Estimated by a model fitted to DFT

[estimated r²SCAN+rVV10] Ti3AlN (110) (Pm-3m)/LiI (110) (Fm-3m) interface (remark: this method failed a lab check: work of separation): work of separation (WoS) = 1.3 J/m^2
[estimated r²SCAN+rVV10] P63mc AlN(10-10) on Fm-3m BaS(100): work of separation (WoS) = 0.8 J/m^2